Machine-learning estimates, not calculations

The Re-Zr pair (Re_Hf–Zr_Hf) in o-hafnium oxide (Pca21) was studied in ML-estimated DFT-HSE06, where its binding energy of the complex (EF at the CBM, positive if bound) equals -0.37 eV.